These calculated values have been blurred a little, so none is exact

crystal & symmetry & case & theory & remark & result \\
\hline
ordered Hf$_{0.5}$Zr$_{0.5}$O$_2$ & Pc & Sc$_\text{Hf}$-Vac$_\text{O}$ complex, an ordered alloy & approximate HSE & - & transition level above valence band (+1/0) 4.44 eV \\
wurtzite GaN & P6$_3$mc & Li$_\text{Ga}$-O$_\text{N}$ complex & approximate HSE & - & transition level above valence band (0/-1) 0.76 eV \\
wurtzite AlN & P63mc & Be on Al's site next to Si on Al's site & approximate HSE & - & transition level above valence band (+1/0) -0.04 eV \\
diamond-cubic Ge & Fd$\bar{3}$m & Si$_\text{Ge}$-Vac$_\text{Ge}$ complex & approximate HSE & - & transition level above valence band (-1/-2) 0.34 eV \\
monoclinic HfO$_2$ & - & N$_\text{O}$-Ti$_\text{Hf}$ complex & approximate HSE & - & transition level above valence band (-2/-3) 5.72 eV \\
cubic Y2O3 & Ia-3 & F on O's site next to interstitial H & approximate HSE & - & transition level above valence band (-1/-2) 5.24 eV \\
argutite (GeO$_2$) & - & N$_\text{O}$-N$_\text{O}$ complex & approximate HSE & - & transition level above valence band (-1/-2) 2.44 eV \\
zircon-type HfSiO$_4$ & - & F$_\text{O}$-Ti$_\text{Hf}$ complex & approximate HSE & - & transition level above valence band (+1/0) 3.22 eV \\
4H-SiC & P6$_3$mc & Ga$_\text{Si}$-Si$_\text{C}$ complex & approximate HSE & Ga_Si–Si_C(+5) can rearrange into a lower defect; Ga_Si–Si_C(+5) may not be converged; Ga_Si–Si_C(+1) can rearrange into a lower defect; Ga_Si–Si_C can rearrange into a lower defect & transition level above valence band (+5/+1) 0.45 eV \\
beta-Si$_3$N$_4$ & - & Al$_\text{Si}$-B$_\text{Si}$ complex & approximate HSE & the host may rearrange around Al_Si–B_Si(+1) & transition level above valence band (+1/0) 0.27 eV \\
rhombohedral LaAlO$_3$ & - & Ca$_\text{La}$-Vac$_\text{Al}$ complex & approximate HSE & the host may rearrange around Ca_La–v_Al(0) & transition level above valence band (0/-4) 1.61 eV \\
cubic ZnSe & - & Vac$_\text{Se}$-Vac$_\text{Se}$ complex & approximate HSE & - & transition level above valence band (+4/+2) 0.51 eV \\
diamond cubic Si & Fd$\bar{3}$m & Ge$_\text{Si}$-Vac$_\text{Si}$ complex & approximate HSE & the host may rearrange around Ge_Si–v_Si(-2) & transition level above valence band (-1/-2) 0.85 eV \\
zinc-blende CdTe & F$\bar{4}$3m & Ag$_\text{Cd}$ & approximate HSE & - & transition level above valence band (0/-1) 0.01 eV \\
cassiterite (SnO$_2$) & - & Vac$_\text{Sn}$-H$_\text{i}$ complex & approximate HSE & v_Sn–H_i(+1) can rearrange into a lower defect; the host may rearrange around v_Sn–H_i(+1); the host may rearrange around v_Sn–H_i(0); v_Sn–H_i can rearrange into a lower defect & transition level above valence band (+1/0) 1.35 eV \\
cubic InP & F$\bar{4}$3m & Vac$_\text{In}$-Vac$_\text{P}$ complex & approximate HSE & - & transition level above valence band (0/-2) 0.63 eV \\
α-Al2O3 & R-3c & Cl on O's site next to Mg on Al's site & approximate HSE & - & transition level above valence band (+2/0) 0.72 eV \\
cubic Sc$_2$O$_3$ & - & F$_\text{O}$-Vac$_\text{O}$ complex & approximate HSE & - & transition level above valence band (+3/+2) 3.54 eV \\
monoclinic ZrO$_2$ & - & Si$_\text{Zr}$-F$_\text{i}$ complex & approximate HSE & Si_Zr–F_i(+1) can rearrange into a lower defect; the host may rearrange around Si_Zr–F_i(0); Si_Zr–F_i can rearrange into a lower defect; the host may rearrange around Si_Zr–F_i(+1) & transition level above valence band (+1/0) 0.13 eV \\
alpha-quartz SiO$_2$ & - & Al$_\text{Si}$-Na$_\text{i}$ complex & approximate HSE & - & transition level above valence band (+1/0) 0.39 eV \\
C & Fd$\bar{3}$m & Be$_\text{C}$-Be$_\text{C}$ complex & approximate HSE & - & transition level above valence band (-1/-2) 1.54 eV \\
molybdenite (MoS$_2$) & P6$_3$/mmc & C$_\text{S}$-Re$_\text{Mo}$ complex & approximate HSE & - & transition level above valence band (+1/0) -0.05 eV \\
zinc-blende GaAs & F-43m & Cu on Ga's site next to Mg on Ga's site & approximate HSE & - & transition level above valence band (-1/-2) 0.66 eV \\
fluorite CaF$_2$ & - & Vac$_\text{F}$-Vac$_\text{F}$ complex & approximate HSE & at or just beyond a band edge in HSE06 & transition level above valence band (-1/-2) 9.08 eV \\